Formula & Symmetry & Theory & Remark & Result \\
\hline
Fm-3m Rh(100) on P42/mnm SnO2(110), fit 2 & - & ML-r2SCAN+rVV10 & this method failed a lab check & ideal work of separation 1.93 J m-2 \\
Ca2Pd3P3 & No. 21 & ML-r2SCAN meta-GGA & - & shear modulus 43.7 GPa \\